Surrogate-model predictions

With surrogate r2SCAN+rVV10, we obtain for cubic DyH$_2$(110) on top of orthorhombic TaNi$_3$(010) a work of separation of 2.96 J/m².